compound  space group  method  estimated band gap [eV]
La2Sn  I4/mmm  ML-r2SCAN  0.00